Properties predicted by machine learning:

1. orthorhombic AlRu6Si5 (Immm, no. 71): ML-r2SCAN interband ε2 (0.5 eV) 16
2. trigonal Sr2YSe3 (P-3m1, no. 164): ML-r²SCAN+rVV10 interband ε2 (0.5 eV) 2.0
3. tetragonal Sc4Ga8FeCoGe4 (I-4m2, no. 119): ML-r2SCAN interband ε2 (0.5 eV) 57
4. cubic PtPdCuAl (F-43m, no. 216): ML-r2SCAN interband ε2 (0.5 eV) 46
5. Sc6Ni2Bi3Te4P2 (C2/m): ML-r2SCAN interband ε2 (0.5 eV) 22
6. orthorhombic Mg4SbSe2S (Imma, no. 74): ML-r²SCAN+rVV10 interband ε2 (0.5 eV) 3.5
7. tetragonal Au2AgZn9 (P4mm, no. 99): ML-r2SCAN interband ε2 (0.5 eV) 76
8. orthorhombic GaMgRhIn3 (Pmma, no. 51): ML-r2SCAN interband ε2 (0.5 eV) 31
9. monoclinic Hf2MnGe2 (C2/m, no. 12): ML-r2SCAN interband ε2 (0.5 eV) 50
10. Nb5AlSn3 (P63/mcm): ML-r2SCAN interband ε2 (0.5 eV) 76
11. tetragonal La2Rh4GaAs3 (P-4m2, no. 115): ML-r2SCAN interband ε2 (0.5 eV) 57
12. tetragonal La2PdGe2 (I41/amd, no. 141): ML-r2SCAN interband ε2 (0.5 eV) 33
13. TbScSb2 (P63/mmc): ML-r2SCAN interband ε2 (0.5 eV) 3.8
14. orthorhombic Er6Sc6Al2Ga15Rh9 (Ibam, no. 72): ML-r2SCAN interband ε2 (0.5 eV) 69
15. hexagonal Zr16Al3In3GaGe9 (P63/mmc, no. 194): ML-r2SCAN interband ε2 (0.5 eV) 56
16. tetragonal Ba6Y6Mg2Zr (I4/mmm, no. 139): ML-r2SCAN interband ε2 (0.5 eV) 61